Output of a DFT surrogate for possibly hypothetical materials

According to ML-r²SCAN+U, Sr2Ni3(SbO4)2(OH)2 in C2/m has a Curie Weiss temperature of -31 K.
At the ML-DFT (r2SCAN) level, Hf2TiPd3 in Cmmm shows an interband ε2 (2 eV) of 11.